Every entry in this file is a machine-learned estimate of what the listed functional would return, not a calculated or measured result. Some random noise has been added.

Turning to interstitial boron at the interface that SiGe (100) forms with VSi2 (remark: an idealized interface), the ML-estimated r²SCAN interfacial segregation energy amounts to -4.1 eV.
For the interface segregation energy (lowest-energy interface site minus semiconductor bulk site) for one arsenic atom in place of a host Si atom sitting between the Ca film and the Si (110) surface (remark: an idealized interface), the ML-estimated r²SCAN value is -1.26 eV.
For nickel at an interstitial site in the interfacial region of a-Ga0.7La0.3O1.5/Si (100) (remark: an idealized interface; a learned potential made the glass), the dopant segregation energy expected from ML-estimated r²SCAN is 0.0 eV.
The ML-estimated r²SCAN interface segregation energy for an interface between a-SiO2 and Ge (100) containing a single nitrogen atom replacing Ge (remark: an idealized interface; a learned potential made the glass) is -1.21 eV.
The entry for one oxygen atom in an interstitial position in the interfacial region of V3Pd/Si (111) (remark: an idealized interface) records the ML-estimated r²SCAN interfacial segregation energy as about 0.0 eV.
If you need the interfacial segregation energy for the ZrSi2 (C49)/SiGe (100) interface with the Sb_Si substitutional defect (remark: an idealized interface), ML-estimated r²SCAN gives -1.4 eV.
ML-estimated r²SCAN predicts the segregation energy for Hf5Ge3 on Si (100) with a single indium atom replacing Si at the interface (remark: an idealized interface) to be about -1.5 eV.
As for an interface between ErSi and Si (110) containing interstitial sodium (remark: an idealized interface), the solute segregation energy (energy with the dopant at its preferred interface site less that with it in the semiconductor) with ML-estimated r²SCAN comes out at -0.2 eV.
With ML-estimated r²SCAN, the dopant segregation energy (best interface site relative to the semiconductor interior, negative if the interface is preferred) for interstitial manganese at the interface of Sb (arsenic type) on Si (111) (remark: an idealized interface) is -0.5 eV.
For one gold atom in an interstitial position where a-La0.8Si0.2O1.6 meets Si (100) (remark: an idealized interface; a learned potential made the glass), we find the ML-estimated r²SCAN interface segregation energy (lowest-energy interface site minus semiconductor bulk site) to be about -1.33 eV.
Applied to interstitial zirconium at the Si (100) face beneath a layer of GdSi2 (remark: an idealized interface), ML-estimated r²SCAN gives the segregation energy (negative when the best interface site is more stable than a site inside the semiconductor) as -3.1 eV.
